Machine-learning estimates, not calculations

With ML-r²SCAN+rVV10, we obtain for a CoGe(100)/Ca₄Bi₂O(001) junction (remark: this method failed a lab check: work of separation) a work of separation per unit area of 1.24 J/m^2.